Within ML-r²SCAN+rVV10, B19H15NO2 in P-1, No. 2 is found to have a mean electron mass of 8 m_e.
the tetragonal ZnSnP2(110)/tetragonal BaSrTi2O6(100) [perovskite (110)] heterojunction was studied in ML-r²SCAN+rVV10 with HSE06 band edges, where its valence offset (film less substrate) equals 3.0 eV.
Within ML-r²SCAN, Y5CoSe4 in C2/m, No. 12 is found to have a shear modulus of 43 GPa.
the interface of GaSb with Hg0.1875Zn0.8125Te on GaP0.1875Sb0.8125(001) was studied in ML-HSE06 + spin-orbit coupling (remark: this method failed a lab check), where its electron barrier from the first layer into the second equals 0.2 eV.